Formula & Symmetry & Method & Remark & Result \\
\hline
interface between V$_3$B$_2$ and H-terminated diamond(111) & - & ML-r2SCAN with HSE06 band edges & this method failed a lab check & Schottky barrier to the conduction band 4.55 eV \\
YHfPdCF₁₃ & Cm, No. 8 & ML-r2SCAN+rVV10 & - & formation energy per atom -3.03 eV per atom \\